Within ML-r2SCAN+rVV10 with HSE06 band edges, a TiAl(101)/SnO2-terminated BaSnO₃(001) stack is found to have an electron barrier of -0.68 eV.

a Mg(0001)/Bi₂O₃(−101) stack was studied in ML-r2SCAN+rVV10 with HSE06 band edges, where its electron barrier equals 0.89 eV.

Within ML-r2SCAN+rVV10 with HSE06 band edges, a Ba(110)/ZnTiO₃(0001) stack is found to have an electron barrier of 0.63 eV.

Within ML-r2SCAN+rVV10 with HSE06 band edges, Cu(001) on ZrO2(100) (polar orthorhombic hafnia structure) is found to have an electron barrier of 1.33 eV.

a Tl(0001)/WO₃(−101) stack was studied in ML-r2SCAN+rVV10 with HSE06 band edges, where its electron barrier equals 0.07 eV.

Within ML-r2SCAN+rVV10 with HSE06 band edges, an Al(111)/ZrSiO₄(100) stack is found to have an electron barrier of 1.45 eV.

Within ML-r2SCAN+rVV10 with HSE06 band edges, a Pt₃Sn(111)/Al₂SiO₅(101) stack is found to have an electron barrier of 3.42 eV.

a Hf(0001)/Li₃PO₄(110) stack was studied in ML-r2SCAN+rVV10 with HSE06 band edges, where its electron barrier equals 3.45 eV.